A fitted model's guesses (not first-principles results)

1. AlGa₇Si₈O₂₈(10-1) slab (P1): an ML model of the study of adsorption in HSE06+D4 (starting from r²SCAN+rVV10's structures) energy of adsorption of sulfur from D4-corrected HSE06 0.9 eV
2. ML HfSe₂/TiN (100) interface: ML-r²SCAN+rVV10 work of separation without relaxation 0.9 J/m²